Rough figures, taken from calculations and perturbed at random

Formula	Symmetry	Case	Functional	Remark	Result
rhombohedral LaAlO3	R-3c	N-on-O substitution as a nearest neighbour of Mg substituting for Al	approximate HSE06	-	+4/+3 level relative to the VBM 0.28 eV
HfZrO4	Pc	1NN complex of a single O vacancy with a vacancy on the Zr sublattice, an ordered alloy	approximate HSE06	the host may rearrange around v_O–v_Zr(0)	location of ε(0/-2) above the valence band edge 2.2 eV